HfTh2Cd12Ga2O21 (P-1) / ML-r²SCAN / effective mass of holes 3.4 mₑ
F5LaSi (C2/c, monoclinic) / ML-r2SCAN+U / effective mass of holes 3.17 mₑ
NaO4PbV (P21/m, monoclinic) / ML-r²SCAN / effective mass of holes 2.23 mₑ
AlCaCeO6Si (P1, triclinic) / ML-r2SCAN+U / effective mass of holes 28.1 mₑ